# Neural-network predictions for real and hypothetical materials (not calculations)

When the (011) surface of Sr2TaO3P (space group Cmcm) (from the bulk band edges) is calculated with ML-DFT-HSE06, the electron affinity is 2.46 eV.